A fitted model's guesses for known or invented materials

When O on the N site in INTh (P4/nmm) (Δμ at the growth limit of lowest defect ΔHf) is calculated with ML-r2SCAN+rVV10 with HSE06 band edges (remark: further charges may be stable), the defect formation energy of the 0 charge state for EF at the valence band edge is 0.29 eV.
When zirconium iron beryllium boride (Zr3Fe3Be2B) (P-62m) is calculated with ML-DFT-r2SCAN, the magnitude of the spin polarisation P at the Fermi energy is 1.0 %.
When amorphous Si23In8Te69 is calculated with ML-r2SCAN+rVV10 (remark: a learned potential made the glass), the average coordination number is 2.7.
We ran ML-DFT-r2SCAN on Zn2SeS (P-4m2) and found that its phonon contribution to the Helmholtz free energy (T = 1000 K) is -382 meV/atom.
We ran ML-DFT-r2SCAN on Cu6NbRu3 intermetallic (P21/m) and found that its predicted band gap with SOC is 0.00 eV.
When Ba3Li16Ca4Sb9As (Pmn21) is calculated with ML-DFT-r2SCAN, the highest longitudinal piezoelectric constant e is 0.18 C/m2.
We ran ML-DFT-HSE06 on O6PbRaTe (P312) and found that its predicted lowest direct energy gap with spin–orbit effects is 3.32 eV.
We ran ML-DFT-r2SCAN on ScZr3Au (Pm) and found that its total magnetic moment per atom is 0.001 μ_B/atom.